{"formula": "a-Al0.44Si0.39La0.17O0.678N0.678", "xc": "ML-r²SCAN with HSE06's shift", "remark": "a learned potential made the glass; this method failed a lab check", "predicted Tauc-plot optical bandgap [eV]": 4.60}